Surrogate-model predictions

{"compound": "zinc oxide ZnO", "system": "complex of substitutional silver on the zinc site and a vanadium interstitial defect", "method": "ML-HSE06", "binding energy (positive if they attract) (between neutral defects) [eV]": 2.55}
{"compound": "Hf0.5Zr0.5O2 in hafnia's polar orthorhombic form, with Hf and Zr in alternate (001) planes", "system": "Na-on-Zr substitution and substitutional Li on the Zr site on neighbouring sites", "method": "ML-estimated HSE06", "neutral-state association energy [eV]": 1.5}